Estimated by a model fitted to DFT

Q: What does surrogate r2SCAN+rVV10 give for I4/mcm Zr2Si(211) on Im-3m V(100)?
A: The work of separation is 3.8 J/m².

Task: estimate the surrogate r2SCAN+rVV10 result for P63/mmc Ru(10-10) on I4/mmm Sr3Ti2O7(001) (remark: this method failed a lab check: work of separation).
Answer: work of separation 1.4 J/m²

Q: What does surrogate r2SCAN+rVV10 give for HoHg(110) (Pm-3m) on top of Ti2GaN(0001) (P63/mmc)?
A: The work of separation is 3.1 J/m².

Task: estimate the surrogate r2SCAN+rVV10 result for Gd2BiO2(001) (I4/mmm) on top of MgAg(110) (Pm-3m).
Answer: work of separation 1.7 J/m²